These notes report only estimates from a machine-learned model of what the named methods would give, not calculations or measurements. Some random noise has been added.

Here the relaxed separation work (lower of the values for leaving the impurity on the film or on the substrate) for the Ag(001)/rutile-structured SnO2(101) stack with sulfur at 1/3 monolayer coverage between the layers (remark: not checked against measurements) is given by estimated r2SCAN as 0.55 J/m².
Within estimated r2SCAN, the relaxed work of separation (cost per unit area of detaching the film, with the impurity on the more favourable face) for AgMg(110) on In2O3(110) (bixbyite type) with oxygen impurities at 7.6e14 cm⁻² between them (remark: not checked against measurements) comes to 1.19 J/m².
Evaluating the relaxed work of adhesion for Ru(0001)/litharge-structured PbO(001) with nitrogen impurities at 3.2e14 cm⁻² between film and substrate (remark: this method failed a lab check: a work of adhesion's change between two substrates) with estimated r2SCAN+rVV10 gives about 0.6 J/m².
As for the B-Ta pair (B(Sn)–Ta(Sn)) in α-stannous oxide (P4/nmm), the binding energy for neutral pair from neutral constituents (positive = bound) with estimated HSE06 comes out at about 0.0 eV.
The estimated HSE06 number for the complex binding energy (energy released on pairing) for neutral pair from neutral constituents of a substitutional In impurity neighboring a substitutional Nb impurity (In_Ge–Nb_Ge) in diamond-cubic germanium (Fd-3m) is 0.4 eV.
Question: For Au on Ge's site next to In on Ge's site in diamond-cubic Ge (Fd-3m), what is the binding energy E_b (positive means attraction) for neutral defects in estimated HSE06? Answer: about 0.3 eV.
With the estimated HSE06 functional, the defect binding energy (pair and separate parts all uncharged, positive means bound) for phosphorus on the Se sublattice in the first coordination shell of oxygen occupying one Se site in WSe2 monolayer works out to about 0.05 eV.
Estimated r2SCAN | an interface between Cr3Si and Si(001) containing interstitial niobium (remark: an idealized interface) | segregation energy (best interface site versus semiconductor bulk, negative values favour pile-up) | -2.1 eV
The estimated HSE06 data give the E_bind (neutral defects, energy released on pairing) for a selenium–phosphorus defect pair (Se(O)–P(N)) in sinoite (disilicon dinitride oxide) as 1.31 eV.
Next is a vacancy of Y next to interstitial S in cubic Y2O3 (Ia-3), where estimated HSE06 puts the Eb (neutral defects, > 0 is attractive) at 6.0 eV.
The relaxed film-substrate work of separation obtained with estimated r2SCAN for an overlayer of Au(001) on antifluorite-structured Li2O(110) with chlorine at 0.40 monolayer coverage at the buried interface (remark: not checked against measurements) is 0.5 J/m².
Here the binding energy (positive if they attract) (between neutral defects) for the Ta–Fe complex (Ta_i–Fe_Ge) in α-Ge is given by estimated HSE06 as 2.92 eV.
Estimated binding energy (drop in energy from two distant neutral defects to one neutral pair) for ruthenium at a site normally held by W immediately neighbouring silicon substituting for S in WS2 monolayer (estimated HSE06): 1.9 eV.
Going by estimated r2SCAN, the dopant segregation energy (positive if the dopant prefers the semiconductor interior to every interface site) for an interstitial chromium atom at the interface of CaSi on Ge(110) (remark: an idealized interface) should be -0.82 eV.
Evaluating the segregation energy (dopant energy at the best interface site minus that inside the semiconductor) for the zinc interstitial at the interface that SiGe(110) forms with Ru2Si (remark: an idealized interface) with estimated r2SCAN gives about -2.0 eV.
The entry for the Mn$_\text{i}$–Zn$_\text{C}$ center in cubic diamond (C) records the estimated HSE06 binding energy (positive if they attract) (between neutral defects) as 7.0 eV.
